These calculated values have been blurred a little, so none is exact.

For reference, the approximate r2SCAN (−/0) defect level above the top of the valence band for B on Be's site next to F on O's site in wurtzite BeO (P63mc) (remark: B_Be–F_O can rearrange into a lower defect) is 6.51 eV.
We consider an O self-interstitial (Oᵢ) in o-HfO₂ (Pca2₁) (remark: the host may rearrange around O_i(+2)), for which the approximate r2SCAN (0/2+) defect level above the top of the valence band is about 0.39 eV.
What does approximate HSE06 give for the (−/2+) defect level above the top of the valence band of a complex of Si at the Hf position and N at the O position (Si_{Hf}–N_{O}) in ordered Hf₀.₅Zr₀.₅O₂ (Pc, alloy with ordered site occupancy)? about 2.06 eV.
The approximate HSE06 number for the (0/+) defect level above the top of the valence band of a complex of Si at the Al position and N at the O position (Si_{Al}–N_{O}) in corundum (Al₂O₃) is 2.1 eV.
We consider a complex of Mg at the Si position and C at the Si position (Mg_{Si}–C_{Si}) in beta-Si₃N₄ (P6₃/m), for which the approximate r2SCAN (−/0) defect level above the top of the valence band is about 0.79 eV.
System: a complex of N at the O position and C at the O position (N_{O}–C_{O}) in ordered Hf₀.₅Zr₀.₅O₂ (Pc, alloy with ordered site occupancy) (remark: the host may rearrange around C_O–N_O(+7); C_O–N_O(+7) may not be converged; C_O–N_O(+5) may not be converged; a level of C_O–N_O may be missing); functional: approximate PBE0; (5+/7+) defect level above the top of the valence band: 1.0 eV.
Checked the approximate HSE06 (0/+) defect level above the top of the valence band for Sr on Hf's site next to Ti on Hf's site in HfZrO4 (Pc, an ordered alloy) (remark: the host may rearrange around Sr_Hf–Ti_Hf(+1); a lower state of Sr_Hf–Ti_Hf(+1) may be missing; the host may rearrange around Sr_Hf–Ti_Hf(0)) and got about 0.58 eV.
For a system consisting of a complex of a substitutional Si impurity and a substitutional N impurity (Si_{C}–N_{C}) in C (Fd3̄m), the approximate HSE06 (−/0) defect level above the top of the valence band is about 4.12 eV.
System: Ge on Al's site next to Hf on Al's site in α-Al2O3 (R-3c); functional: approximate HSE06; (−/0) defect level above the top of the valence band: about 6.77 eV.
Estimated (0/3+) defect level above the top of the valence band for a complex of Fe at the Ga position and C at the N position (Fe_{Ga}–C_{N}) in wurtzite GaN (P6₃mc) (remark: C_N–Fe_Ga(+3) has rearranged away from the named sites) (approximate HSE06): 0.02 eV.
For a complex of Si at the Al position and C at the Al position (Si_{Al}–C_{Al}) in α-Al₂O₃ (R3̄c) (remark: C_Al–Si_Al(-2) has rearranged away from the named sites; the host may rearrange around C_Al–Si_Al(-2)), the approximate HSE06 (2−/−) defect level above the top of the valence band is about 5.78 eV.
For a complex of Si at the Ga position and C at the Ga position (Si_{Ga}–C_{Ga}) in wurtzite GaN (P6₃mc), the approximate r2SCAN (+/2+) defect level above the top of the valence band is 1.63 eV.
The approximate HSE06 (4−/2−) defect level above the top of the valence band for a complex of H at an interstitial site and the Al vacancy (Hᵢ–V_{Al}) in α-Al₂O₃ (R3̄c) (remark: the host may rearrange around v_Al–H_i(-4); v_Al–H_i(-4) may not be converged) is about 6.62 eV.
Applied to a complex of the N vacancy and P at the Si position (V_{N}–P_{Si}) in beta-Si₃N₄ (P6₃/m) (remark: P_Si–v_N can rearrange into a lower defect), approximate HSE06 gives the (0/2+) defect level above the top of the valence band as about 1.46 eV.
For the (3+/5+) defect level above the top of the valence band of a complex of Li at an interstitial site and N at the O position (Liᵢ–N_{O}) in m-HfO₂ (remark: N_O–Li_i(+5) may not be converged), approximate r2SCAN yields about 0.4 eV.
